Estimated by a model fitted to DFT

| Compound | Functional | Remark | Work of separation W_sep [J/m2] |
|---|---|---|---|
| hafnium(0001) on top of zinc germanium arsenide (101) | ML-predicted r2SCAN+rVV10 | this method failed a lab check: work of separation | 2.64 |
| P63/mmc Hf(0001) on F-43m LiZnP(110) | ML-predicted r2SCAN+rVV10 | this method failed a lab check: work of separation | 2.48 |
| Fm-3m TaN(100) on I-42m Cu2ZnSiTe4(001) | ML-predicted r2SCAN+rVV10 | this method failed a lab check: work of separation | 1.06 |
| Fddd TiSi2(001) on Fm-3m DyH2(111) | ML-predicted r2SCAN+rVV10 | - | 2.09 |